Estimated by a model fitted to DFT

| crystal | symmetry | system | method | remark | E(+1/-1) − E_VBM [eV] |
|---|---|---|---|---|---|
| monoclinic HfO2 | P21/c | Si_O substitutional defect immediately neighbouring the H_i defect | ML-HSE06 | shallow levels aren't counted | 3.16 |